Output of a DFT surrogate for real and hypothetical materials (not simulated directly).

| compound | space group | theory | estimated band-gap energy [eV] |
|---|---|---|---|
| Al2Zr5N8 | P-3m1 | ML-r²SCAN | 0.0 |
| CaRh5Sb2 | Immm | ML-r²SCAN | 0.0 |
| Pt₂ScSn₂Ta | Pmn2₁ | ML-r²SCAN | 0.8 |
| AsCuSe | P-42c | ML-r²SCAN | 0.0 |
| Au₃NaO₈Sc₄ | R-3m | ML-r²SCAN | 2.5 |
| AsAuY | C2/m | ML-r2SCAN+rVV10 | 0.0 |
| CaNPd₃ | Pm-3m | ML-r²SCAN | 0.0 |
| AuLa₆O₈Pd₇Y₃ | Pmm2 | ML-r²SCAN | 0.0 |
| P₄Zn | C2/c | ML-r²SCAN | 0.2 |
| BaGaO₄Y | Pnma | ML-r2SCAN+rVV10 | 4.1 |
| Mg3Pd5Cu | I4mm | ML-r²SCAN | 0.0 |
| Co₆IrLa₂Li₁₇Si₁₈ | C2 | ML-r²SCAN | 0.0 |